Estimates, from a fitted model

# ML-estimated zero-frequency dielectric constant; ML-estimated Young's modulus [GPa]
Tb<sub>2</sub>Ti<sub>2</sub>SiO<sub>9</sub> = 21 201
Hg3PdI8 = 11 17.7
YMnS<sub>3</sub> = 18 83
LaH<sub>3</sub>CSeO<sub>7</sub> = 8 51
GdFeS<sub>3</sub> = 22 93
MgICl = 6.7 27.7
Na<sub>2</sub>MgZrO<sub>4</sub> = 13 178
Sr<sub>3</sub>MgPdO<sub>6</sub> = 11 168